# Approximate values from a learned model for materials that may not exist (not simulated directly)

P6S in P-1
functional: ML-r²SCAN
vibrational free energy at 200 K: 38.8 meV/atom